At the ML-r2SCAN+rVV10 level, the (10-2) surface of SnNb2O7 in P21/c shows a surface energy σ of 1.12 J/m^2. According to ML-r2SCAN, the (100) surface of Y3Pd2Zn9 in Immm has a surface energy σ of 1.34 J/m^2. At the ML-r2SCAN level, the Ga3NiHf2(130) surface in Cmmm shows a surface energy σ of 1.70 J/m^2. At the ML-r2SCAN+rVV10 level, the (10-1) surface of Ca3SnSe4 in P2/c shows a surface energy σ of 0.47 J/m^2.